Estimates from a network trained on simulations.

[ML-HSE06] Sr₂GaSiP (#11), Pt at the P position (PtP) (remark: further charges may be stable): donor level (0/+) above Ev = 0.31 eV
[ML-HSE06+SOC] In₀.₆₈₇₅Al₀.₁₈₇₅Ga₀.₁₂₅As/GeSn (Sn content 3.125%) heterojunction on GaAs(001) (remark: this method failed a lab check): conduction band lineup (Ge₀.₉₆₈₇₅Sn₀.₀₃₁₂₅ measured from In₀.₆₈₇₅Al₀.₁₈₇₅Ga₀.₁₂₅As) = 0.22 eV
[ML-r2SCAN+rVV10] two-layer Ta₂AgF₁₂ slab (remark: this method failed a lab check): W_sep = 0.259 J m-2
[ML-r2SCAN] Sc₄BiSbP₂ (#187): K0 = 83 GPa